{"formula": "cubic BaS(100) with a tetragonal Sr4P2O(001) overlayer, fit 2", "xc": "ML-r2SCAN+rVV10", "remark": "this method failed a lab check", "work of separation [J/m2]": 0.58}
{"formula": "amorphous Ge32Sn21Te36Se11", "xc": "ML-r2SCAN with HSE06's shift", "remark": "a learned potential made the glass; this method failed a lab check", "estimated optical band gap E_g from the Tauc plot [eV]": 0.42}
{"formula": "orthorhombic Ca2Si3", "sg": "#63", "xc": "ML-r2SCAN meta-GGA", "resistivity ρ at 300 K [uOhm cm]": 41.4}
{"formula": "tetragonal ordered CdTe0.5S0.5", "sg": "#115", "case": "Te on the Cd site (TeCd), in the growth that favours it most", "xc": "ML-r2SCAN+rVV10 with HSE06 band edges", "remark": "further charges may be stable", "ΔH_f (E_F = E_VBM + E_g/2) [eV]": 1.57}
{"formula": "tetragonal Ti2Ba3O7", "sg": "#139", "xc": "ML-PBE0", "ion-clamped dielectric constant": 4.74}
{"formula": "Pmmn CuTe(001) on Cc Cu2SiSe3(010)", "xc": "ML-r2SCAN+rVV10 with HSE06 band edges", "remark": "this method failed a lab check", "φ_Bn [eV]": 0.65}
{"formula": "rhombohedral Au4Y3Ca", "sg": "#166", "xc": "ML-r2SCAN meta-GGA", "resistivity ρ at 300 K [uOhm cm]": 32.5}
{"formula": "(110) cubic ZrCo2Ge surface", "sg": "#225", "xc": "an ML model of the study of adsorption in HSE06 (starting from r2SCAN's structures)", "adsorption energy E_ads of O at the HSE06 level [eV]": -1.84}
{"formula": "β-Al0.75In0.5Ga0.75O3–β-(AlxIn1−x)2O3 (x = 0.75) heterointerface on a (010) β-AlGaO3 substrate", "xc": "an ML model of a dielectric-dependent hybrid + SOC", "remark": "this method failed a lab check", "band offset VBM(β-Al0.75In0.5Ga0.75O3) − VBM(β-Al1.5In0.5O3) [eV]": 0.32}
{"formula": "cubic ZnPt6Sr12", "sg": "#204", "xc": "ML-r2SCAN meta-GGA", "formation enthalpy [eV atom⁻¹]": -0.62}
{"formula": "a-GeSbTeSe (atomic ratio Ge:Sb:Te:Se = 21:18:42:19)", "xc": "ML-r2SCAN+rVV10", "remark": "a learned potential made the glass", "tensile modulus [GPa]": 20.7}
{"formula": "tetragonal Pt3Ni6Cu2AlC3", "sg": "#115", "xc": "ML-r2SCAN meta-GGA", "shear modulus of elasticity [GPa]": 72}